Mg3LaP3 (R-3), phosphorus vacancy by ML-HSE06 (remark: further charges may be stable) -> transition level above valence band (0/-1) 1.97 eV
Ga2BaGe2O8 (P21/c), antimony substitutional on germanium by ML-r2SCAN with HSE06 band edges (remark: further charges may be stable) -> transition level above valence band (0/-1) 3.82 eV
La2O2Te (I4/mmm), Hf on La's site by ML-r2SCAN with HSE06 band edges (remark: further charges may be stable) -> transition level above valence band (0/-1) 2.54 eV
Zn2TeS (P-4m2), tellurium-on-zinc antisite by ML-r2SCAN with HSE06 band edges (remark: further charges may be stable) -> transition level above valence band (0/-1) 1.33 eV
MgZnO2 (Pmmn), Li on Mg's site by ML-DD-RSH-CAM (remark: further charges may be stable) -> transition level above valence band (0/-1) 1.35 eV
CdCu2SiSe2S2 (C2), arsenic substitutional on sulfur by ML-r2SCAN with HSE06 band edges (remark: further charges may be stable) -> transition level above valence band (0/-1) 0.80 eV
InAg3F6 (P21/c), native indium interstitial by ML-r2SCAN with HSE06 band edges (remark: further charges may be stable) -> transition level above valence band (0/-1) 2.80 eV
La3Au3Bi4 (I-43d), Pb on Bi's site by ML-r2SCAN+rVV10 with HSE06 band edges (remark: further charges may be stable) -> transition level above valence band (0/-1) 0.00 eV
YF3 (P63/m), Ti on Y's site by ML-r2SCAN with HSE06 band edges (remark: further charges may be stable) -> transition level above valence band (0/-1) 7.49 eV
InSiAs3 (Pnma), As vacancy by ML-HSE06 (remark: further charges may be stable) -> transition level above valence band (0/-1) 0.08 eV
Si2SeS3 (Cm), aluminum substitutional on silicon by ML-r2SCAN+rVV10 with HSE06 band edges (remark: further charges may be stable) -> transition level above valence band (0/-1) 1.08 eV
VBO4 (P-43n), germanium substitutional on boron by ML-r2SCAN with HSE06 band edges (remark: further charges may be stable) -> transition level above valence band (0/-1) 4.12 eV
AlHS (Pnnm), F on S's site by ML-r2SCAN with HSE06 band edges (remark: further charges may be stable) -> transition level above valence band (0/-1) 3.28 eV
tantalum oxynitride (P21/c), gallium substitutional on tantalum by ML-HSE06 (remark: further charges may be stable) -> transition level above valence band (0/-1) 0.77 eV
copper cadmium germanium selenide (I-42m), copper-on-cadmium antisite by ML-DD-RSH-CAM (remark: further charges may be stable) -> transition level above valence band (0/-1) 0.45 eV
YTi3Al3Ge9N20 (P212121), N on Ti's site by ML-HSE06 (remark: further charges may be stable) -> transition level above valence band (0/-1) 2.12 eV
Sc2S3 (P2/c), P on S's site by ML-HSE06 (remark: further charges may be stable) -> transition level above valence band (0/-1) 0.71 eV
erbium phosphate (I41/amd), nitrogen substitutional on oxygen by ML-DD-RSH-CAM (remark: further charges may be stable; 4f levels left out) -> transition level above valence band (0/-1) 4.37 eV
WSm2O6 (P212121), oxygen vacancy by ML-r2SCAN with HSE06 band edges (remark: further charges may be stable; 4f levels left out) -> transition level above valence band (0/-1) 4.42 eV
tungsten diselenide (P63/mmc), aluminum substitutional on tungsten by ML-DD-RSH-CAM (remark: further charges may be stable) -> transition level above valence band (0/-1) 0.42 eV
W3DyLiO8 (P3m1), lithium vacancy by ML-r2SCAN with HSE06 band edges (remark: further charges may be stable; 4f levels left out) -> transition level above valence band (0/-1) 0.70 eV
LiNbO3 (R3c), interstitial H by ML-DD-RSH-CAM (remark: further charges may be stable) -> transition level above valence band (0/-1) 5.50 eV
AuGeS2 (Cc), Au vacancy by ML-HSE06 (remark: further charges may be stable) -> transition level above valence band (0/-1) 0.18 eV
calcium metasilicate (P-1), lithium substitutional on calcium by ML-r2SCAN with HSE06 band edges (remark: further charges may be stable) -> transition level above valence band (0/-1) 1.73 eV